SnNa6O5 [I4mm, #107] | ML-HSE06 | optical dielectric constant: 2.74
Ag3CaSr2Ge6 [I4/mmm, #139] | ML-PBEsol | intrinsic resistivity at 300 K: 42.0 micro-ohm cm
Cu2SiP2 [P42/mcm, #132] | ML-r2SCAN | E_f: -0.09 eV atom⁻¹
amorphous Hf0.9Sc0.1O1.95 on 4H-SiC | ML-r2SCAN with hybrid band edges (remark: a learned potential made the glass; this method failed a lab check) | E_c(insulator) - E_c(semiconductor): 0.86 eV